ML estimates for real and hypothetical materials:

Calculations on Ti₂GeSi₃ [Pmma] with ML-r2SCAN meta-GGA yield a shear modulus μ of 106 GPa.
Calculations on a (112) slab of barium gold arsenide BaAu₃As [I4mm] with ML-r2SCAN meta-GGA yield a work function φ of 3.9 eV.
With an ML model of a dielectric-dependent hybrid+SOC, we obtain for the LaScO₃–BiInO₃ heterointerface, coherently strained to (001)-oriented NdScO₃ (remark: this method failed a lab check) a hole barrier from LaScO₃ into BiInO₃ of -0.9 eV.
Calculations on monoclinic Cu₂GeS₃(010)/cubic GeTe(110) with ML-r2SCAN+rVV10 (remark: this method failed a lab check) yield an ideal work of separation (W_sep) of 0.5 J/m².
With ML-r2SCAN meta-GGA, we obtain for La₅Ni₂Rh₂Ir₇ intermetallic [Pm] a heat of formation of -0.6 eV atom⁻¹.
With an ML model of the study of a defect (r2SCAN, against HSE06's band edges), we obtain for Ga(Ge) in GeSiO₄ [P3₁21] (remark: further charges may be stable) an energy of formation of the defect with the Fermi energy at the gap centre, in the growth limit that favours it of 1.0 eV.
Calculations on the KTaO₃–BaTi₀.₂₅Ge₀.₇₅O₃ heterointerface, coherently strained to (001)-oriented PbZr₀.₅Ti₀.₅O₃ with an ML model of a dielectric-dependent hybrid+SOC (remark: this method failed a lab check) yield an electron barrier from KTaO₃ into BaTi₀.₂₅Ge₀.₇₅O₃ of -0.5 eV.
Calculations on the thallium magnesium tin oxide Tl₂MgSnO₆ [P2₁] with ML-r2SCAN meta-GGA yield a K0 of 149 GPa.
Calculations on SiO₂/HfO₂ (amorphous, oxide dipole layer with Ba/Ta = 50/50, Ba + Ta dose: 10.9×10¹⁴ atoms/cm²) with ML-r2SCAN meta-GGA (remark: a learned potential made the glass; this method failed a lab check; the HfO2 is largely crystalline) yield a Vth change of -0.78 V.
Calculations on the silver zinc bismuth selenide AgZnBiSe₃ [I4̄2d] (temperature: 300) with ML-r2SCAN+rVV10 yield an isotropic average of the lattice thermal conductivity tensor at room temperature without isotopic disorder (phonon Boltzmann equation, r2SCAN meta-GGA) of 0.6 W/(m K).
Calculations on Fe₀.₇₇Mo₀.₁₅B₀.₀₈ glass with ML-r2SCAN meta-GGA (remark: a learned potential made the glass) yield a density (d) of 8.0 g cm⁻³.
With ML-r2SCAN meta-GGA, we obtain for HfTi5AlIn2Fe5 [Amm2] a heat of formation of -0.2 eV atom⁻¹.
With an ML model of the study of adsorption in HSE06+D4 (starting from r2SCAN's structures), we obtain for a (111)-oriented Pt₂Pd₉NiGaBa₂ surface [Cc] a CO adsorption energy (HSE06+D4) of -2.5 eV.
With ML-r2SCAN meta-GGA, we obtain for largely disordered Ni₃Zr in contact with HfSiO₄, with 4.5 O/nm² at the interface (remark: a learned potential made the glass; this method failed a lab check) an effective work function of 4.4 eV.
Calculations on InSeI (2L) with ML-r2SCAN+rVV10 (remark: this method failed a lab check) yield a work of adhesion (Wad) of 0.20 J/m².
Calculations on a (111) slab of yttrium vanadium nitride Y₂V₆N₇ [Fm3̄m] with ML-RPBE yield a H adsorption energy (RPBE) of -0.9 eV.